Task: estimate the ML-r²SCAN result for amorphous Al61La27Mo12 oxide (remark: a learned potential made the glass).
Answer: static dielectric constant 14

Task: estimate the ML-r²SCAN result for Sc4Gd11S22 (C2/m).
Answer: estimated band gap 0.0 eV

Task: estimate the ML-HSE06 + spin-orbit coupling result for In0.375Al0.625As0.5625P0.4375/GaAs0.375P0.625 on In0.4375Ga0.5625As(001) (remark: this method failed a lab check).
Answer: hole barrier from the first layer into the second -0.4 eV

Q: What does ML-r2SCAN with HSE06 band edges give for a Tl contact to c-BN(110) (remark: this method failed a lab check)?
A: The electron barrier is 1.8 eV.

Q: What does ML-r²SCAN give for InScP2O8 (I-4m2)?
A: The estimated band gap is 4.7 eV.

Task: estimate the ML-G0W0 with spin-orbit coupling result for HeSr3Al2O6 (I4/mmm).
Answer: estimated band gap 6.0 eV

Task: estimate the ML-HSE06 result for CeBaK2Te4 (P2/m).
Answer: estimated band gap 1.2 eV

Q: What does ML-HSE06 + spin-orbit coupling give for an Al0.4375Ga0.5625Sb/Al0.5Ga0.5As0.125Sb0.875 heterostructure on InP(001) (remark: this method failed a lab check)?
A: The hole barrier from the first layer into the second is 0.1 eV.

Q: What does ML-r2SCAN with HSE06 band edges give for ErTi2 on H-terminated diamond(110) (remark: this method failed a lab check; 4f levels left out)?
A: The electron barrier is 4.3 eV.

Task: estimate the ML-r²SCAN result for a neutral O-site vacancy in barium iridate (Cmcm) (μ_O at the O-rich limit).
Answer: defect formation energy 3.2 eV

Q: What does ML-r2SCAN with hybrid band edges give for amorphous Hf0.9P0.1O2.05 on GaN (remark: a learned potential made the glass; this method failed a lab check)?
A: The electron barrier is 2.2 eV.

Task: estimate the ML-r²SCAN result for a neutral Ru-site vacancy in RuTiYSi2 (I-4m2) (μ_Ru at the Ru-rich limit).
Answer: defect formation energy 2.5 eV

Task: estimate the ML-r2SCAN+U+rVV10 result for the Mo2NbBaO9F(001) surface (P4/n).
Answer: ionization energy 8.2 eV

Q: What does ML-r²SCAN give for the Tc2PbO6(100) surface (Pbcn)?
A: The surface energy is 0.6 J/m2.

Q: What does ML-r2SCAN+rVV10 with HSE06 band edges give for the MgBr2(0001)/Na4OI2(001) heterojunction?
A: The valence offset (film less substrate) is -2.5 eV.

Task: estimate the ML-r2SCAN+rVV10 with HSE06 band edges result for 1L h-BN/Sn(101) (remark: this method failed a lab check).
Answer: electron barrier 2.8 eV

Task: estimate the ML model of a dielectric-dependent hybrid + spin-orbit coupling result for BaZrO3/PbHfO3 on GdScO3(001) (remark: this method failed a lab check).
Answer: electron barrier from the first layer into the second -0.9 eV

Task: estimate the ML-r²SCAN result for Si and La on each other's sites in La2Si3 (Cmcm) (charge: 0).
Answer: energy to exchange two nearby atoms 4.3 eV

Task: estimate the ML-r2SCAN+rVV10 result for 1L Bi2Se3/Nb(110).
Answer: unrelaxed work of separation 5.3 J/m²

Q: What does ML-HSE06 + spin-orbit coupling give for Hg0.125Zn0.875S0.1875Se0.8125/Al0.5Ga0.5As0.5Sb0.5 on InP(001) (remark: this method failed a lab check)?
A: The electron barrier from the first layer into the second is 0.7 eV.

Q: What does ML-r²SCAN give for the (110) surface of Zn4Re5Si5Tc6 (Immm)?
A: The work function is 4.7 eV.

Task: estimate the ML-r2SCAN+U result for SnFe3V3Sb2O16 (P1).
Answer: hole mass 18 m_e

Q: What does ML-HSE06 give for Mg18GeSe13S6 (R-3)?
A: The estimated band gap is 2.7 eV.

Task: estimate the ML-r2SCAN with hybrid band edges result for amorphous Ta0.6Y0.4O2.1 on Si (remark: a learned potential made the glass; this method failed a lab check).
Answer: electron barrier 1.0 eV